{"compound": "cubic BeSe(110)/perovskite SrBiO3(10-1) heterojunction", "method": "ML-r²SCAN+rVV10 with HSE06 band edges", "ΔEv (BeSe relative to SrBiO3) [eV]": 0.1}
{"compound": "cubic KCl(100)/cubic BeSe(110) heterojunction", "method": "ML-r²SCAN+rVV10 with HSE06 band edges", "ΔEv (KCl relative to BeSe) [eV]": -1.7}
{"compound": "I-4 BAsO4(100) on P21/c SrBiO3(011)", "method": "ML-r²SCAN+rVV10 with HSE06 band edges", "ΔEv (BAsO4 relative to SrBiO3) [eV]": -5.1}
{"compound": "hexagonal SrCuAs(10-12)/tetragonal Ca4As2O(001) heterojunction", "method": "ML-r²SCAN+rVV10 with HSE06 band edges", "ΔEv (SrCuAs relative to Ca4As2O) [eV]": 1.4}